Estimates, from a fitted model

Columns: ML-estimated transverse sound velocity [km/s]; ML-estimated Vickers hardness [GPa]; ML-estimated thermal conductivity [W/(cm K)]; ML-estimated melting point [kelvin]
RbSbPd: 1.5, 2.03, 0.13, 1029
In₈S₄.₉Te₁₀.₁: 1.6, 1.10, 0.0068, 952
In₀.₉₂Ge₀.₀₈: 1.0, 0.63, 0.29, 406
Zr2Ni12Sb7: 2.6, 6.4, 0.040, 1457
ErGaI3Cl3: 1.3, 1.13, 0.0078, 679
rhombohedral Na₄MgP₂ (R3̄m): 2.9, 1.99, 0.025, 1091
Y2TiN3: 5.0, 19.7, 0.19, 2574
Br₀.₁₆H₁.₈₄: 1.4, 0.53, 0.025, 82.3